Estimated by a model fitted to DFT

| formula | functional | remark | work of separation [J/m²] |
|---|---|---|---|
| Pm-3n V3Sn(100) on Cmc21 MoP2(010) | estimated r2SCAN+rVV10 | - | 3 |
| tetragonal lanthanum copper oxyselenide (101) covered by rhombohedral alumina(0001) | estimated r2SCAN+rVV10 | - | 1.8 |
| R-3m KLaS2(10-14) on P4/nmm CaHBr(001) | estimated r2SCAN+rVV10 | - | 0.2 |
| orthorhombic SrN6(001) covered by rhombohedral LiRhO2(10-14) | estimated r2SCAN+rVV10 | - | 1 |
| P63/mmc MoSe2(0001) on F-43m GaSb(111)A | estimated r2SCAN+rVV10 | - | 0.3 |
| P-3m1 Er2O2Se(01-11) on I4/mmm Ca4P2O(110) | estimated r2SCAN+rVV10 | - | 0.7 |
| rhombohedral yttrium iodide (0001) covered by hexagonal copper(II) sulfide (0001) | estimated r2SCAN+rVV10 | this method failed a lab check: work of separation | 0.3 |
| Fe(110) on VB(111) (CrB structure) | estimated r2SCAN+rVV10 | this method has passed no lab check, and failed one on pairs that react | 5.1 |
| tetragonal lithium hydroxide (001) covered by tetragonal Ti3Ge(110) | estimated r2SCAN+rVV10 | this method failed a lab check: work of separation | 0.9 |
| pyrite-type palladium diantimonide (111) covered by trigonal tantalum hemicarbide (0001) | estimated r2SCAN+rVV10 | - | 3.3 |
| P-4m2 CdZnTe2(112) [zincblende (110)] on Fm-3m NaI(110) | estimated r2SCAN+rVV10 | - | 0.5 |
| potassium(110) in contact with titanium dioxide (001) (anatase type) | estimated r2SCAN+rVV10 | this method failed a lab check: a work of adhesion's change between two substrates | 1.2 |
| fluorite-type nickel disilicide (111) covered by cubic YZn(111) | estimated r2SCAN+rVV10 | - | 2.7 |
| hexagonal Ti3Se4(11-20) covered by AlB2-type ThNi2(0001) | estimated r2SCAN+rVV10 | - | 2 |
| tetragonal CuAu(110) covered by orthorhombic Ru5Si3(100) | estimated r2SCAN+rVV10 | - | 3.2 |
| rhombohedral RbErS2(0001) covered by tetragonal niobium arsenide (001) | estimated r2SCAN+rVV10 | this method failed a lab check: work of separation | 0.3 |
| Pm-3m YZn(110) on P3121 GeO2(01-11) | estimated r2SCAN+rVV10 | this method failed a lab check: work of separation | 3.5 |
| tetragonal zinc tin phosphide (110) covered by α-Ti3AlC2(0001) | estimated r2SCAN+rVV10 | this method failed a lab check: work of separation | 3.1 |
| Fm-3m ThN(100) on I4/mcm Cr5B3(001) | estimated r2SCAN+rVV10 | - | 3.7 |
| tetragonal Sr4P2O(110) covered by tetragonal CuAu(110) | estimated r2SCAN+rVV10 | this method failed a lab check: work of separation | 1.1 |
| bcc chromium(111) covered by fcc silver(100) | estimated r2SCAN+rVV10 | - | 2.6 |
| tetragonal tribarium silicate (001) covered by bcc lithium(100) | estimated r2SCAN+rVV10 | this method failed a lab check: work of separation | 0.9 |
| rhombohedral alumina(01-12) covered by CsCl-type YbIn(111) | estimated r2SCAN+rVV10 | this method failed a lab check: work of separation | 1.4 |
| F-43m BeTe(110) on Fm-3m Li2Te(110) | estimated r2SCAN+rVV10 | - | 0.2 |